Surrogate-model predictions

hexagonal Zr (10-10) on top of hexagonal La (0001)
functional: ML-estimated r2SCAN+rVV10
interfacial work of separation: 2.6 J/m2